a NbSi<sub>2</sub>/InAs (100) Schottky junction was studied in ML-DFT-r2SCAN, where its interfacial energy equals 1.47 J/m2.
ML GeS supported on Nb<sub>2</sub>CS<sub>2</sub> was studied in ML-r2SCAN+rVV10 with HSE06 band edges (remark: this method failed a lab check), where its barrier height Φ<sub>Bn</sub> equals 2.15 eV.
Within ML-r2SCAN+rVV10 with HSE06 band edges, TiCoSb (110) [F-43m] covered by MnO<sub>2</sub> (110) [P4<sub>2</sub>/mnm] is found to have a hole barrier from MnO<sub>2</sub> into TiCoSb of -0.87 eV.
η-W<sub>4</sub>Co<sub>2</sub>C(210) was studied in ML-DFT-r2SCAN, where its surface energy γ equals 3.31 J/m2.
Within ML-DFT-HSE06, a Gd substitutional on Zn in ZnI<sub>2</sub> (Pnma, #62) (remark: further charges may be stable; 4f levels left out) is found to have a trap level E<sub>t</sub> − E<sub>v</sub> (+/0) of 2.77 eV.
VNiRhPt(101) (I-4m2, #119) was studied in ML-RPBE, where its RPBE adsorption energy of NH<sub>2</sub> equals -0.63 eV.
Within ML-DFT-r2SCAN, KAuO2 (Cmcm) (remark: without LO-TO splitting) is found to have a highest-frequency Γ mode without LO–TO splitting of 618 cm⁻¹.
Within ML-r2SCAN with HSE06 band edges, a Re<sub>3</sub>B/SiGe (110) Schottky junction (remark: this method failed a lab check) is found to have a barrier height Φ<sub>Bn</sub> of 0.62 eV.
the Si<sub>0.75</sub>Ge<sub>0.125</sub>Sn<sub>0.125</sub>/Ge<sub>0.84375</sub>Si<sub>0.15625</sub> interface grown on Ge(110) was studied in ML-HSE06 with spin–orbit coupling (remark: this method failed a lab check), where its electron barrier from Si<sub>0.75</sub>Ge<sub>0.125</sub>Sn<sub>0.125</sub> into Si<sub>0.15625</sub>Ge<sub>0.84375</sub> equals 0.24 eV.
Li2Ca2Y2WSeO12 (P-1) (at 300 K) was studied in ML-DFT-r2SCAN, where its lattice contribution to thermal conductivity in the isotopically pure limit equals 3.4 W/(m·K).
Pt<sub>6</sub>Si<sub>5</sub> (001) [P2<sub>1</sub>/m]/InP (110) [F-43m] was studied in ML-r2SCAN+rVV10 with HSE06 band edges (remark: this method failed a lab check), where its barrier height Φ<sub>Bn</sub> equals 0.43 eV.
Within an ML model of a dielectric-dependent hybrid with spin–orbit coupling, the Ag<sub>0.5</sub>K<sub>0.5</sub>TaO<sub>3</sub>/Ca<sub>0.5</sub>Ba<sub>0.5</sub>HfO<sub>3</sub> interface grown on SrTiO<sub>3</sub>(001) (remark: this method failed a lab check) is found to have a hole barrier from K<sub>0.5</sub>Ag<sub>0.5</sub>TaO<sub>3</sub> into Ba<sub>0.5</sub>Ca<sub>0.5</sub>HfO<sub>3</sub> of 0.55 eV.